Surrogate-model predictions

Crystal; Theory; Remark; Work of separation [J/m²]
film of PbS (100) on hexagonal Si3N4 (10-10); estimated r²SCAN+rVV10; -; 1.31
film of SrHg (110) on PtAl (110); estimated r²SCAN+rVV10; -; 2.26
film of WC (10-10) on MgB4 (001); estimated r²SCAN+rVV10; this method failed a lab check: work of separation; 3.46
film of YNiSb (110) on ZnSnSb2 (110); estimated r²SCAN+rVV10; -; 1.85